Throughout this document, values are a machine-learned model's estimates of what the named functional would produce, not calculations or measurements. Some random noise has been added.

We report the estimated HSE06 total binding energy (fully separated minus clustered, neutral charge states throughout) for the dopant-decorated vacancy BiS3V in silicon as 9.9 eV.
Next is the S interstitial in the first coordination shell of substitutional Y on the Ge site in SiGe (F-43m), where estimated HSE06 puts the complex binding energy (sum of the two neutral formation energies minus that of the neutral pair) at about 2.2 eV.
We report the estimated r2SCAN solute segregation energy (energy with the dopant at its preferred interface site less that with it in the semiconductor) for TiPdGe on Si(001) with a single Hf interstitial at the interface (remark: an idealized interface) as -2.26 eV.
Result for Na(110) bonded to B-ended ZrB2(0001) (aluminium diboride structure) with 11.5 atoms/nm² of O in between (remark: not checked against measurements), estimated r2SCAN level, work of separation after relaxation: about 1.8 J/m².
If you need the cumulative binding energy for the vacancy-dopant cluster SeS3V in Ge (Fd-3m) (remark: all defects neutral), estimated HSE06 gives about 8.52 eV.
The estimated HSE06 prediction for the pairing energy (isolated neutral defects minus neutral pair, positive if bound) of the Bi_Ge substitutional defect directly beside S occupying one Ge site in SiGe is about 0.0 eV.
With the estimated r2SCAN+rVV10 functional, the relaxed work of separation (cost per unit area of detaching the film, with the impurity on the more favourable face) for the interface between Li(110) and Mo2C(111) (ζ-Fe2N structure) containing H at a coverage of 0.42 ML (remark: this method has passed no lab check, and failed one on pairs that react) works out to about 2.6 J/m².
Modelling interstitial Cl trapped by the vacancy-dopant cluster Sb3V in Si (remark: all defects neutral) with estimated HSE06, one finds that the incremental interstitial binding energy is 2.4 eV.
If estimated r2SCAN is used for interstitial Ni at the interface of SiGe(001) with an overlayer of Li (bcc) (remark: an idealized interface), the resulting interfacial dopant segregation energy is -0.4 eV.
Property: trap binding energy (last interstitial only, all species neutral, positive if trapped); system: one Hf atom in an interstitial position added to the vacancy-dopant cluster Zn2V in Si (Fd-3m); estimated HSE06 value: 2.7 eV.
Using estimated HSE06, we find that the defect-pair binding energy for B substituting for Ge directly beside C at an interstitial site in Ge (Fd-3m) (remark: all defects neutral) is 2.1 eV.
[estimated HSE06] The pair stabilization energy (energy saved by combining two neutral defects into a neutral complex) for the nearest-neighbour pair of the F_O substitutional defect and Ba occupying one Ge site in rutile GeO2 is 4.1 eV.
Evaluating the relaxed work of separation for the RuAl(110)/YAlO3(100) (orthorhombic perovskite structure) stack with 1.1e15 S atoms per square centimetre between the layers (remark: not checked against measurements) with estimated r2SCAN gives about 0.2 J/m2.
